Properties predicted by machine learning for materials that may not exist (not simulated directly):

With ML-r²SCAN, we obtain for lanthanum orthotellurate (La<sub>2</sub>TeO<sub>6</sub>) (space group P4<sub>2</sub>/mnm) (at 300 kelvin) an isochoric heat capacity Cv of 2.09 MJ/(m³ K). With ML-r²SCAN, we obtain for Zr<sub>2</sub>N<sub>2</sub>Se (space group P6<sub>3</sub>/mmc) (at 300 kelvin) an isochoric heat capacity Cv of 2.14 MJ/(m³ K). Calculations on SrSi(PO<sub>4</sub>)<sub>2</sub> (space group R3m) (at 300 kelvin) with ML-r²SCAN yield an isochoric heat capacity Cv of 2.21 MJ/(m³ K). Calculations on Sn<sub>2</sub>OIF (space group Ama2) (at 300 kelvin) with ML-r²SCAN yield an isochoric heat capacity Cv of 1.60 MJ/(m³ K). Calculations on PdGaF<sub>6</sub> (space group P-1) (at 300 kelvin) with ML-r2SCAN+U yield an isochoric heat capacity Cv of 2.85 MJ/(m³ K). Calculations on AgFeSeO<sub>4</sub> (space group Imma) (at 300 kelvin) with ML-r2SCAN+U yield an isochoric heat capacity Cv of 2.53 MJ/(m³ K). With ML-r²SCAN, we obtain for Li<sub>4</sub>GeSiO<sub>6</sub> (space group P-1) (at 300 kelvin) an isochoric heat capacity Cv of 2.84 MJ/(m³ K). With ML-r²SCAN, we obtain for lanthanum phosphate (LaPO<sub>4</sub>) (space group Pnma) (at 300 kelvin) an isochoric heat capacity Cv of 2.18 MJ/(m³ K). Calculations on BeSiAs2 (space group I-42d) (at 300 K) with ML-r²SCAN yield an isochoric heat capacity Cv of 1.78 MJ/(m³ K). Calculations on DyBi<sub>2</sub>O<sub>4</sub>F (space group P2<sub>1</sub>/c) (at 300 kelvin) with ML-r²SCAN yield an isochoric heat capacity Cv of 2.26 MJ/(m³ K). Calculations on Sr8Bi8O19 (space group P21/m) (at 300 K) with ML-r2SCAN+U yield an isochoric heat capacity Cv of 1.95 MJ/(m³ K). With ML-r2SCAN+rVV10, we obtain for CaNaAs (space group P6<sub>3</sub>/mmc) (at 300 kelvin) an isochoric heat capacity Cv of 1.63 MJ/(m³ K). Calculations on Ba4SiP4 (space group P42/nmc) (at 300 K) with ML-r2SCAN+rVV10 yield an isochoric heat capacity Cv of 1.26 MJ/(m³ K). With ML-r²SCAN, we obtain for lithium rubidium sulfate (RbLiSO<sub>4</sub>) (space group P2<sub>1</sub>/c) (at 300 kelvin) an isochoric heat capacity Cv of 1.91 MJ/(m³ K). With ML-r2SCAN+rVV10, we obtain for InThS<sub>6</sub> (space group Pm) (at 300 kelvin) an isochoric heat capacity Cv of 1.54 MJ/(m³ K). Calculations on NaBSb<sub>2</sub>S<sub>6</sub> (space group Fdd2) (at 300 kelvin) with ML-r²SCAN yield an isochoric heat capacity Cv of 1.44 MJ/(m³ K).